Output of a DFT surrogate for materials that may not exist (not first-principles results):

crystal & space group & system & theory & remark & result \\
\hline
interface of SrZrO$_3$ with BiIn$_{0.5}$Y$_{0.5}$O$_3$ on NdScO$_3$(001) & - & - & an ML model of a dielectric-dependent hybrid with spin–orbit coupling & this method failed a lab check & hole barrier from the first layer into the second -1.40 eV \\
amorphous HfO$_2$ covered by AlBe, with 4.5 O/nm² at the interface & - & - & ML-r2SCAN meta-GGA & a learned potential made the glass & unrelaxed work of separation 3.49 J/m² \\
PtSe & P42/mmc & Br on Se's site & ML-r2SCAN with HSE06 band edges & further charges may be stable & transition level above valence band (+1/0) 1.20 eV \\
amorphous La52Al35Si13 oxide & - & - & ML-r2SCAN meta-GGA & a learned potential made the glass & predicted gap with tail states 4.20 eV \\
AlMo(BO$_3$)$_2$ & R32, No. 155 & - & ML-r2SCAN+U & - & shear modulus 110 GPa \\
rhombohedral NaInSe$_2$(10$\bar{1}$4) on cubic NaF(100), coincidence cell 2 & - & - & ML-r2SCAN+rVV10 with HSE06 band edges & - & valence offset (film less substrate) 3.86 eV \\
GaFe4SiSb2Pd4 & P3m1 & (01-11) surface & ML-r2SCAN meta-GGA & - & surface energy 0.99 J/m² \\
Y(0001) on an AlF$_3$(11$\bar{2}$0) (rhombohedral trifluoride type) substrate & - & - & ML-r2SCAN+rVV10 & this method failed a lab check & work of separation 1.41 J/m² \\
interface of β-(Al$_{0.125}$Ga$_{0.875}$)$_2$O$_3$ with β-Al$_{0.75}$In$_{0.5}$Ga$_{0.75}$O$_3$ on β-Al$_{1.25}$Ga$_{0.75}$O$_3$(010) & - & - & an ML model of a dielectric-dependent hybrid with spin–orbit coupling & this method failed a lab check & electron barrier from the first layer into the second -0.42 eV \\
ZrTi13AlGe3MoRu3 & P21/m & - & ML-r2SCAN meta-GGA & - & bulk modulus 150 GPa \\
PdS$_2$O$_6$F$_2$ (palladium(II) fluorosulfate) & P$\bar{3}$, No. 147 & - & ML-r2SCAN+rVV10 & without LO-TO splitting & top optical phonon 1255 cm⁻¹ \\
Zr$_4$N$_2$Bi & R$\bar{3}$m, No. 166 & - & ML-r2SCAN meta-GGA & - & plasma frequency 3.86 eV \\
CdB$_4$O$_7$ & Pnma, No. 62 & - & ML-r2SCAN meta-GGA & - & static permittivity 9.9 \\
InP/Al0.25Ga0.75Sb on InP(001) & - & - & ML-HSE06 with spin–orbit coupling & this method failed a lab check & electron barrier from the first layer into the second 0.60 eV \\
(001)-oriented KIr$_2$Sb$_2$ surface & P4/nmm, No. 129 & - & ML-r2SCAN meta-GGA & - & work function 2.07 eV \\
CaBiVO$_5$ & Pbca, No. 61 & - & ML-r2SCAN meta-GGA & - & hole mass 5.4 m_e \\